At the ML-r²SCAN+rVV10 level, Sn2NiBAs4 (I-4) shows a bulk modulus B of 80 GPa.

At the ML-DFT-r2SCAN level, Bi11Mn9Ce2O40 (P1) shows a bulk modulus B of 111 GPa.

At the ML-r²SCAN+U level, SnTiTl4O6 (Pna21) shows a bulk modulus B of 24.8 GPa.

At the ML-DFT-PBEsol level, K2P (Pnma) shows a bulk modulus B of 17.8 GPa.

At the ML-DFT-r2SCAN level, Na2SbAsS6 (Imma) shows a bulk modulus B of 27.0 GPa.

According to ML-DFT-r2SCAN, Hg2SiO4 (I-42m) has a bulk modulus B of 78 GPa.

At the ML-DFT-r2SCAN level, Sc2PTe (R3m) shows a bulk modulus B of 83 GPa.

At the ML-DFT-r2SCAN level, Mg6Sc3Si6TcSn2Ir (P63/m) shows a bulk modulus B of 89 GPa.

According to ML-r²SCAN+rVV10, Ge2SiO6 (Pnma) has a bulk modulus B of 198 GPa.

At the ML-r²SCAN+U level, C6H10CoN2O8 (C2/c) shows a bulk modulus B of 26.2 GPa.

At the ML-DFT-r2SCAN level, NiRu5 (P-62m) shows a bulk modulus B of 320 GPa.

At the ML-r²SCAN+rVV10 level, GaMnBa2S5 (Cmc21) shows a bulk modulus B of 45.1 GPa.

According to ML-DFT-r2SCAN, TaTi2MgKC2O3 (P21/m) has a bulk modulus B of 137 GPa.

According to ML-DFT-r2SCAN, Pt13O10Cl6 (C2/c) has a bulk modulus B of 104 GPa.

At the ML-r²SCAN+rVV10 level, InZn5LiTe7 (C2/m) shows a bulk modulus B of 41.4 GPa.

According to ML-r²SCAN+rVV10, ZnPb2CuTe2O12 (P-3) has a bulk modulus B of 127 GPa.

At the ML-DFT-r2SCAN level, Pb3SeS2 (I4/mmm) shows a bulk modulus B of 54 GPa.

At the ML-DFT-r2SCAN level, AlCdSbSe (Pmn21) shows a bulk modulus B of 52 GPa.

According to ML-DFT-r2SCAN, GaSnBa (I4mm) has a bulk modulus B of 37.2 GPa.

According to ML-DFT-r2SCAN, Ag3Pt2Br3 (P-62m) has a bulk modulus B of 48.2 GPa.

According to ML-DFT-r2SCAN, W2VC2 (R-3m) has a bulk modulus B of 329 GPa.

At the ML-DFT-r2SCAN level, Nb2LiKO4 (P63/mmc) shows a bulk modulus B of 156 GPa.

At the ML-DFT-r2SCAN level, Pd2SnNi2Sc2Ca (Cmcm) shows a bulk modulus B of 97 GPa.

At the ML-DFT-r2SCAN level, Sc7Au4La3 (P2/m) shows a bulk modulus B of 63 GPa.